Surrogate-model predictions

alpha-quartz SiO₂, Ag–S defect pair (Ag_Si–S_O); ML-HSE06 (remark: shallow levels aren't counted); transition level above valence band (+2/+1) 1.71 eV
diamond cubic Si, Fe–H defect pair (Feᵢ–Hᵢ); estimated HSE06 (remark: shallow levels aren't counted); transition level above valence band (+1/0) 0.05 eV
MgO [Fm-3m], C on O's site next to interstitial H; estimated HSE06 (remark: shallow levels aren't counted); transition level above valence band (+7/+5) 0.32 eV
ZrHfO₄ [Pc, no. 7], Al–Cr defect pair (Al_Hf–Crᵢ), an ordered alloy; ML-estimated HSE06 (remark: shallow levels aren't counted); transition level above valence band (+1/0) 3.23 eV
rutile TiO₂ [P4₂/mnm, no. 136], Ca–Fe defect pair (Ca_Ti–Feᵢ); estimated HSE06 (remark: shallow levels aren't counted); transition level above valence band (0/-1) 2.04 eV
rhombohedral AlLaO₃ [R3̄c, no. 167], Sn–W defect pair (Sn_La–W_La); surrogate HSE06 (remark: shallow levels aren't counted); transition level above valence band (+2/0) 3.66 eV
zinc-blende InP, Ag–W defect pair (Ag_In–W_In); estimated HSE06 (remark: shallow levels aren't counted); transition level above valence band (+2/+1) 0 eV
monoclinic ZrO₂ [P2₁/c, no. 14], Ti–W defect pair (Ti_Zr–W_Zr); estimated HSE06 (remark: shallow levels aren't counted); transition level above valence band (0/-1) 3.8 eV
wurtzite GaN, Al–La defect pair (Al_Ga–La_Ga); ML-predicted HSE06 (remark: shallow levels aren't counted); transition level above valence band (+1/0) 0.22 eV
beta-Si3N4 [P63/m], interstitial Be next to interstitial Cr; ML-predicted HSE06 (remark: shallow levels aren't counted); transition level above valence band (+2/+1) 2.95 eV
α-Al2O3 [R-3c], F on O's site next to Fe on Al's site; ML-estimated HSE06 (remark: shallow levels aren't counted); transition level above valence band (-2/-3) 7.69 eV
ZB GaAs, Cu–Nb defect pair (Cu_Ga–Nb_Ga); surrogate HSE06 (remark: shallow levels aren't counted); transition level above valence band (+1/0) 0.11 eV
zinc-blende GaP [F-43m], interstitial Cr next to interstitial Na; surrogate HSE06 (remark: shallow levels aren't counted); transition level above valence band (+2/+1) 0.94 eV
o-HfO₂ [Pca2₁, no. 29], Fe–Se defect pair (Fe_Hf–Se_O); ML-estimated HSE06 (remark: shallow levels aren't counted); transition level above valence band (+6/+5) 0.59 eV
wurtzite AlN, S–Li defect pair (S_N–Liᵢ); ML-estimated HSE06 (remark: shallow levels aren't counted); transition level above valence band (+1/0) 4.73 eV
monoclinic Ga₂O₃, Ba–C defect pair (Ba_Ga–C_O); estimated HSE06 (remark: shallow levels aren't counted); transition level above valence band (+3/+1) 2.58 eV
h-BN [P6₃/mmc, no. 194], Sc–F defect pair (Sc_B–Fᵢ); ML-estimated HSE06 (remark: shallow levels aren't counted); transition level above valence band (+1/0) 1.15 eV
B4 ZnO, Nb–C defect pair (Nb_Zn–Cᵢ); estimated HSE06 (remark: shallow levels aren't counted); transition level above valence band (+2/+1) 1.86 eV
zinc-blende ZnS [F4̄3m, no. 216], Ta–Ni defect pair (Ta_Zn–Niᵢ); ML-estimated HSE06 (remark: shallow levels aren't counted); transition level above valence band (0/-1) 3.01 eV
hexagonal La₂O₃ [P3̄m1, no. 164], Ba–F defect pair (Ba_La–F_O); estimated HSE06 (remark: shallow levels aren't counted); transition level above valence band (0/-2) 5.08 eV
diamond-cubic Ge [Fd-3m], As on Ge's site next to interstitial K; surrogate HSE06 (remark: shallow levels aren't counted); transition level above valence band (+2/0) 0.56 eV
2H-MoS2 [P63/mmc], Be on Mo's site next to Ta on Mo's site; surrogate HSE06 (remark: shallow levels aren't counted); transition level above valence band (-2/-3) 1.14 eV
3C-SiC [F-43m], B on C's site next to Sb on C's site; ML-predicted HSE06 (remark: shallow levels aren't counted); transition level above valence band (+2/+1) 0.16 eV
fluorite CeO₂, Ba–Si defect pair (Ba_Ce–Si_Ce); ML-HSE06 (remark: shallow levels aren't counted); transition level above valence band (0/-1) 1.22 eV
bixbyite Y₂O₃, Si–Mn defect pair (Si_Y–Mnᵢ); ML-HSE06 (remark: shallow levels aren't counted); transition level above valence band (-2/-3) 5.6 eV
bixbyite In₂O₃ [Ia3̄, no. 206], Zn–vacancy defect pair (Zn_In–V_In); ML-predicted HSE06 (remark: shallow levels aren't counted); transition level above valence band (-1/-4) 2.58 eV
tetragonal TiSrO₃ [I4/mcm, no. 140], C–Na defect pair (Cᵢ–Naᵢ); ML-HSE06 (remark: shallow levels aren't counted); transition level above valence band (+1/0) 3.02 eV
rutile SnO₂ [P4₂/mnm, no. 136], Na–Nb defect pair (Na_Sn–Nb_Sn); estimated HSE06 (remark: shallow levels aren't counted); transition level above valence band (+2/+1) 0.04 eV
rutile GeO2 [P42/mnm], Mn on Ge's site next to N on O's site; surrogate HSE06 (remark: shallow levels aren't counted); transition level above valence band (-1/-2) 3.19 eV
hafnon (HfSiO₄), La–Zr defect pair (La_Si–Zr_Si); ML-estimated HSE06 (remark: shallow levels aren't counted); transition level above valence band (0/-1) 1.57 eV
2H-WSe₂, Ga–Mo defect pair (Ga_Se–Mo_W); ML-estimated HSE06 (remark: shallow levels aren't counted); transition level above valence band (-1/-2) 1.2 eV
sinoite (Si₂N₂O), Cu–I defect pair (Cu_Si–I_O); ML-estimated HSE06 (remark: shallow levels aren't counted); transition level above valence band (+2/+1) 0.68 eV